Surrogate-model predictions

At the ML-estimated r2SCAN+rVV10 level, Fddd TiGe2(001) on P63/mcm Y5Si3(0001) shows a work of separation of 2.3 J m-2.